CuAu(101) on HfSi2(111) (C49 structure)
functional: ML-r²SCAN+rVV10
remark: this method failed a lab check
reversible work per unit area to separate the interface into two free surfaces: 2.4 J/m2

TiO2-terminated barium titanate (001) (cubic perovskite type) with a tin(100) overlayer
functional: ML-r²SCAN+rVV10
remark: this method failed a lab check
reversible work per unit area to separate the interface into two free surfaces: 0.7 J/m2

CuPd(110) on YPO4(100) (zircon structure)
functional: ML-r²SCAN+rVV10
remark: this method failed a lab check
reversible work per unit area to separate the interface into two free surfaces: 0.9 J/m2

Re-terminated rhenium diboride (0001) (rhenium diboride type) with a lithium(110) overlayer
functional: ML-r²SCAN+rVV10
remark: this method failed a lab check
reversible work per unit area to separate the interface into two free surfaces: 2.3 J/m2

hafnium oxide (110) (polar orthorhombic hafnia structure) with a cobalt(0001) overlayer
functional: ML-r²SCAN+rVV10
remark: this method failed a lab check
reversible work per unit area to separate the interface into two free surfaces: 1.8 J/m2

CuPd(110) on CaMoO4(001) (scheelite structure)
functional: ML-r²SCAN+rVV10
remark: this method failed a lab check
reversible work per unit area to separate the interface into two free surfaces: 0.7 J/m2

osmium dioxide (101) (rutile type) with a Pt₃Sn(111) overlayer
functional: ML-r²SCAN+rVV10
remark: this method failed a lab check
reversible work per unit area to separate the interface into two free surfaces: 1.8 J/m2

indium oxide (110) (bixbyite structure) with a Cu₃Au(111) overlayer
functional: ML-r²SCAN+rVV10
remark: this method failed a lab check
reversible work per unit area to separate the interface into two free surfaces: 1.5 J/m2

boron oxide (011̄1) (trigonal boria type) with a titanium(0001) overlayer
functional: ML-r²SCAN+rVV10
remark: this method failed a lab check
reversible work per unit area to separate the interface into two free surfaces: 1.6 J/m2

ditungsten carbide (111) (ζ-Fe2N type) with an iron(110) overlayer
functional: ML-r²SCAN+rVV10
remark: this method failed a lab check
reversible work per unit area to separate the interface into two free surfaces: 4.0 J/m2

Mg(0001) on MgTiO3(0001) (ilmenite structure)
functional: ML-r²SCAN+rVV10
remark: this method failed a lab check
reversible work per unit area to separate the interface into two free surfaces: 1.1 J/m2

Ga-terminated Ti₂GaC(0001) (211 MAX type) with a lead(111) overlayer
functional: ML-r²SCAN+rVV10
remark: this method failed a lab check
reversible work per unit area to separate the interface into two free surfaces: 1.3 J/m2